Learned estimates of DFT results for materials that may not exist (not first-principles results)

## Na2NdU2(C2O4)6·4H2O (No. 2)
ML-r2SCAN+U results
shear modulus G: 17 GPa

## Al6 Ba3 F2 Fe6 O32 Si6 (No. 2)
ML-r²SCAN results
shear modulus G: 58 GPa

## Ca2 Cu1 Te3 (No. 71)
ML-r²SCAN results
shear modulus G: 17 GPa

## Fe2CoNi7Ru6 (P4/n)
ML-r²SCAN results
shear modulus G: 112 GPa

## P4 Si1 Sn1 Zn2 (No. 7)
ML-r2SCAN+rVV10 results
shear modulus G: 51 GPa

## Al1 Cu1 Ir1 Pt1 (No. 216)
ML-r²SCAN results
shear modulus G: 89 GPa

## As1 Cd1 Ge1 P1 Sn1 (No. 1)
ML-r2SCAN+rVV10 results
shear modulus G: 30 GPa

## Se6 Ti1 U2 (No. 146)
ML-r2SCAN+rVV10 results
shear modulus G: 20 GPa

## Gd12 Hg2 Te5 Zr2 (No. 1)
ML-r2SCAN+rVV10 results
shear modulus G: 29 GPa

## In6 O10 (No. 148)
ML-r²SCAN results
shear modulus G: 50 GPa

## Li4NiH6Pd (C2)
ML-r²SCAN results
shear modulus G: 29 GPa

## Bi1 Cs2 Cu1 (No. 63)
ML-r2SCAN+rVV10 results
shear modulus G: 6 GPa